Surrogate-model predictions

Pm-3m KTaO3(100) on Fd-3m Ge(100)
functional: ML-r2SCAN+rVV10
ideal work of separation: 1.3 J/m^2

Sr$_{2}$Nb$_{5}$O$_{9}$ (001) [P4/mmm] on top of CoGa (110) [Pm$\bar{3}$m]
functional: ML-r2SCAN+rVV10
ideal work of separation: 1.7 J/m^2

Pm-3m TmAu(110) on Fm-3m MgO(100)
functional: ML-r2SCAN+rVV10
remark: this method failed a lab check: work of separation
ideal work of separation: 0.9 J/m^2

Pm-3m VRh3(100) on Fm-3m Co2FeSi(110)
functional: ML-r2SCAN+rVV10
ideal work of separation: 5 J/m^2

Hf (0001) [P6$_{3}$/mmc] on top of VB (111) [Cmcm]
functional: ML-r2SCAN+rVV10
ideal work of separation: 4.6 J/m^2

LiGa (111) [Fd$\bar{3}$m] on top of RuAl (111) [Pm$\bar{3}$m]
functional: ML-r2SCAN+rVV10
ideal work of separation: 3.8 J/m^2

Bi$_{2}$O$_{2}$Se (101) [I4/mmm] on top of BaZnOS (001) [Cmcm]
functional: ML-r2SCAN+rVV10
ideal work of separation: 0.5 J/m^2

Ta$_{2}$Se (001) [P4/nmm] on top of TiGa$_{3}$ (001) [I4/mmm]
functional: ML-r2SCAN+rVV10
ideal work of separation: 1.1 J/m^2

ScNbO$_{4}$ (110) [P2/c] on top of KI (100) [Fm$\bar{3}$m]
functional: ML-r2SCAN+rVV10
ideal work of separation: 0.3 J/m^2

PtTe (0001) [R$\bar{3}$m] on top of KMgF$_{3}$ (100) [Pm$\bar{3}$m]
functional: ML-r2SCAN+rVV10
remark: this method failed a lab check: work of separation
ideal work of separation: 0.3 J/m^2

Y$_{2}$C (0001) [R$\bar{3}$m] on top of PtIn$_{2}$ (110) [Fm$\bar{3}$m]
functional: ML-r2SCAN+rVV10
ideal work of separation: 2.5 J/m^2

Nb$_{4}$N$_{5}$ (100) [I4/m] on top of Be (10$\bar{1}$1) [P6$_{3}$/mmc]
functional: ML-r2SCAN+rVV10
ideal work of separation: 2.4 J/m^2

Zr$_{3}$AlN (001) [Cmcm] on top of Au$_{2}$O$_{3}$ (100) [Fdd2]
functional: ML-r2SCAN+rVV10
remark: this method failed a lab check: work of separation
ideal work of separation: 6.6 J/m^2

Im-3m Li(110) on C2/c BiVO4(010)
functional: ML-r2SCAN+rVV10
remark: this method failed a lab check: work of separation
ideal work of separation: 2.1 J/m^2

film of Sr (111) on rock salt-structured ScN (001)
functional: ML-r2SCAN+rVV10
remark: this method failed its lab check
ideal work of separation: 0.7 J/m^2

film of Sb (0001) on rock salt-structured SrO (110)
functional: ML-r2SCAN+rVV10
remark: this method failed a lab check: a work of adhesion's change between two substrates
ideal work of separation: 0.7 J/m^2

NdSe (100) [Fm$\bar{3}$m] on top of Ca$_{4}$Sb$_{2}$O (001) [I4/mmm]
functional: ML-r2SCAN+rVV10
remark: this method failed a lab check: work of separation
ideal work of separation: 0.6 J/m^2

Sm (0001) [P6$_{3}$/mmc] on top of K$_{3}$Sb (10$\bar{1}$0) [P6$_{3}$/mmc]
functional: ML-r2SCAN+rVV10
remark: this method failed a lab check: work of separation
ideal work of separation: 0.5 J/m^2

IrSi (101) [Pnma] on top of BaNb$_{4}$O$_{6}$ (100) [P4/mmm]
functional: ML-r2SCAN+rVV10
ideal work of separation: 2.7 J/m^2

film of Cu (001) on FeB-structured TiSi (001)
functional: ML-r2SCAN+rVV10
remark: this method has passed no lab check, and failed one on pairs that react
ideal work of separation: 2.9 J/m^2

BaSe (100) [Fm$\bar{3}$m] on top of ZnO (0001)A [P6$_{3}$mc]
functional: ML-r2SCAN+rVV10
ideal work of separation: 1 J/m^2

YPt$_{3}$ (110) [Pm$\bar{3}$m] on top of NiS (11$\bar{2}$0) [R3m]
functional: ML-r2SCAN+rVV10
ideal work of separation: 2.3 J/m^2

Nb$_{3}$B$_{2}$ (100) [P4/mbm] on top of BaAg$_{2}$ (011) [Imma]
functional: ML-r2SCAN+rVV10
ideal work of separation: 2 J/m^2

Pb (100) [Fm$\bar{3}$m] on top of RbLuO$_{2}$ (0001) [R$\bar{3}$m]
functional: ML-r2SCAN+rVV10
remark: this method failed a lab check: work of separation
ideal work of separation: 0.4 J/m^2